| Compound | Symmetry | Theory | m_e* [mₑ] |
|---|---|---|---|
| S8H8FNO | Cc | ML-r2SCAN+rVV10 | 3.5 |
| Sr3H9Cl3GaOP | Cc | ML-r2SCAN+rVV10 | 0.86 |
| Nd2Hf3O8Cl2 | Pbcn | ML-r2SCAN+rVV10 | 2.23 |
| Y2O2Se | P-3m1 | ML-r²SCAN | 0.62 |
| Sr7SiN6 | Pbcn | ML-r²SCAN | 0.36 |
| Na8Re4Te3S9 | P2/m | ML-r²SCAN | 1.99 |
| CsZnSbO3 | C2/c | ML-r²SCAN | 1.11 |
| B14H8Cl4Rb2O5 | C2/c | ML-r2SCAN+rVV10 | 1.27 |
| C7F10O6 | P21 | ML-r2SCAN+rVV10 | 8.1 |
| CoCl2·2H2O | C2/m | ML-r2SCAN+U+rVV10 | 23.6 |
| Na2NiPuO6 | P21/c | ML-r2SCAN+U | 2.03 |
| Na3Fe8CuMo3O24 | P1 | ML-r2SCAN+U | 10.9 |
| CsKV2F4 | Immm | ML-r²SCAN | 1.00 |
| La2CuTe4 | P21/c | ML-r²SCAN | 0.90 |
| LuSbO4 | P21/c | ML-r2SCAN+rVV10 | 0.42 |
| C6H14Br8O2 | C2/c | ML-r2SCAN+rVV10 | 2.64 |
| Cs2AgTaS4 | Fddd | ML-r2SCAN+rVV10 | 2.68 |
| CaMnFe2SnO7 | Pm | ML-r2SCAN+U | 2.43 |
| TbTiO4 | I4122 | ML-r2SCAN+U | 3.4 |
| RbSrY5Ga2S12 | P321 | ML-r²SCAN | 0.81 |
| Al2InGa3Rh2Se12 | P63mc | ML-r2SCAN+rVV10 | 0.43 |
| LiCa2Lu2AgTe6 | P1 | ML-r2SCAN+rVV10 | 0.46 |
| Rb2Sr5As4 | Cmcm | ML-r²SCAN | 0.237 |
| FrRb2As | Fm-3m | ML-r2SCAN+rVV10 | 0.166 |
| Cs6Mo10O33 | P-1 | ML-r²SCAN | 31 |
| B3N3H12 | P1 | ML-r2SCAN+rVV10 | 1.16 |
| PdO2 | P63mc | ML-r2SCAN+rVV10 | 0.91 |
| Ba3Ti3O8 | C2/m | ML-HSE06 | 1.23 |
| Ba2ScAl2GaSe8 | Pna21 | ML-r2SCAN+rVV10 | 2.20 |
| K3Br2F | P-3m1 | ML-r2SCAN+rVV10 | 0.43 |
| Rb2KPaS4 | P2/m | ML-r2SCAN+rVV10 | 8.1 |
| Na5AgAs2 | P63/mmc | ML-r2SCAN+rVV10, without spin-orbit coupling, over all directions | 0.188 |